Estimates, from a fitted model

# ML-estimated energy gap [eV]; ML-estimated electronic dielectric constant
Pbcn Ba3Ho2(TaSe4)4 is 1.06 8.2
Bi2Al0.8Fe3.2O9 is 2.26 5.5
CsBaAsSe4 is 2.01 4.97
Sc1.5Sb0.5Te1.5Se1.5 is 0.59 12.7
Au0.7N0.3 is 1.19 9.4
KBiTe2 is 0.58 12.2
hexagonal RbAg5O3 (P-62c) is 1.56 5.2
TlGa0.92Sr0.08Se2 is 1.71 7.9
Ba4GeSe6 is 2.09 5.5
Cs4Nb2Te11 is 1.09 7.2
LaSiAgSe4 is 2.45 7.3
AgBiS1.8Se0.2 is 0.91 13.2
Zn0.03Ga0.99Sb0.97Te0.01 is 0.73 14.2
Na6Ag5B11Pt2O26 is 2.35 3.24
BaBe2P2 is 1.17 8.8
LaMnSbO0.9Se0.1 is 0.73 9.0
Rb2Nd3Sn2Br12Cl3 is 3.46 4.03
MoO1.36Se0.64 is 1.43 9.4
CsCeSi0.25Sn0.75S4 is 2.48 4.34
R-3m Bi1.91Sb0.09Se3 is 0.34 22.8
V2SbO6 is 1.15 6.0
Fm-3m Ba2ScCoO6 is 1.23 5.6
CrNa(PS3)2 is 1.63 5.5
Cu2Se3O8 is 2.89 3.89
ZnSiMoO6 is 3.39 3.70
Sm2Si4.3Al0.5O3.5N1.7 is 1.76 6.5
tetragonal Tl4CoI6 (P4/mnc) is 2.36 5.8
CsTaMoO6 is 3.25 4.02
ZnDy2TiO6 is 3.59 4.48
Ba0.02Sr2.98Fe2TeO9 is 2.47 4.56
AlGaS3 is 3.40 4.88
K2InAgCl6 is 3.55 2.94